Within ML-HSE06 + SOC, the Sn0.125Ge0.875/Al0.4375In0.5625P heterojunction, coherently strained to (001)-oriented Si0.75Ge0.25 (remark: this method failed a lab check) is found to have an electron barrier from the first layer into the second of 0.11 eV. Within ML-r2SCAN+rVV10, trigonal PtSe2(0001) covered by monoclinic Y2SiO5(11-1) (remark: this method failed a lab check) is found to have a work of separation of 0.40 J/m². Within ML-HSE06, KTl8YCu6F24 in No. 200 is found to have an estimated band gap of 3.50 eV. Within ML-r2SCAN+rVV10 with HSE06 band edges, Sn(100) bonded to rutile-type SnO2(101) is found to have an electron barrier of -0.24 eV. GeP2Se6 in bilayer form was studied in ML-r2SCAN+rVV10 (remark: this method failed a lab check), where its work of separation equals 0.270 J/m². A Ni-for-Al substitution in Ga3AlN4 in No. 8 was studied in an ML model of the study of a defect (r2SCAN, against HSE06's band edges) (remark: further charges may be stable), where its defect's formation energy in mid-gap, under the growth that favours it equals 3.44 eV. Within ML-r2SCAN, InNb on top of a-SiO2 (remark: a learned potential made the glass; this method failed a lab check) is found to have an effective work function of 4.15 eV. KTc4O8 in No. 12 was studied in ML-r2SCAN, where its shear modulus equals 52 GPa. Within ML-r2SCAN+rVV10, C9H14N4MnS4 in No. 2 is found to have an electron effective mass of 7.2 m_e. NaBe2AlO4 in No. 166 was studied in ML-HSE06+D3, where its estimated band gap equals 7.45 eV. Ga2SiTe5 in No. 36 (T = 300 K) was studied in ML-r2SCAN+rVV10, where its isotopically pure lattice thermal conductivity equals 2.41 W/(m K). Ge24H26Cl14Br4Si in No. 12 was studied in ML-r2SCAN+rVV10, where its electron effective mass equals 0.75 m_e.